Estimates from a network trained on simulations for known or invented materials (not first-principles results)

| Compound | Space group | Method | Elastic stiffness constant C66 [GPa] |
|---|---|---|---|
| La6AgAl5 | Cmmm | ML-r2SCAN | 7.5 |
| V2HfZn | I4/mmm | ML-r2SCAN | 77.1 |
| V3IrGe8 | P1 | ML-r2SCAN | 95.4 |
| Co2Ni2Rh | C2/m | ML-r2SCAN | 139.3 |
| LaAuFe | Pnma | ML-r2SCAN | 27.0 |
| Nb3Al2Ga2 | Ama2 | ML-r2SCAN | 99.5 |
| TiZr2CuPt2Ge3 | Amm2 | ML-r2SCAN | 91.6 |
| Sc8TaNb10Pt4W5 | P2/m | ML-r2SCAN | 61.7 |
| Ta15MoO40F | C2 | ML-r2SCAN | 71.4 |
| Sr7In2Ni4Ge6Pd2 | P2 | ML-r2SCAN | 30.5 |
| LaCoAu2 | Cmcm | ML-r2SCAN | 29.5 |
| Ca2InGa3Sn4 | P-4m2 | ML-r2SCAN | 6.4 |
| Mn2Os2Al2C | C2/m | ML-r2SCAN | 101.2 |
| K4Mn4Cr2P2O21 | Cc | ML-r2SCAN+U | 28.4 |
| NpOSe | P4/nmm | ML-r2SCAN | 83.9 |
| Mg10Sc7Cu4Pd | P-4m2 | ML-r2SCAN | 25.5 |